The numbers that follow are not calculations or measurements: all are machine-learned estimates of what the specified method would give. Some random noise has been added.

The estimated r2SCAN number for the interface segregation energy (referenced to the dopant inside the semiconductor, negative if the best interface site attracts it) of amorphous Lu0.8Nb0.2O1.7 on Ge(001) with interstitial Sc at the interface (remark: an idealized interface; a learned potential made the glass) is about -5.5 eV.
In estimated r2SCAN, the segregation energy (minimum dopant energy over interface sites minus its energy within the semiconductor) associated with the C interstitial at an interface site in the AuSn/Si(110) stack (remark: an idealized interface) is -1.4 eV.
The predicted segregation energy for substitutional N at the amorphous Sc0.8Y0.2O1.5/Si(001) interface (remark: an idealized interface; a learned potential made the glass), using estimated r2SCAN, is -0.9 eV.
For a system consisting of an interstitial Co atom at the interface between NbGe2 and SiGe(110) (remark: an idealized interface), the estimated r2SCAN segregation energy (minimum dopant energy over interface sites minus its energy within the semiconductor) is -2.2 eV.
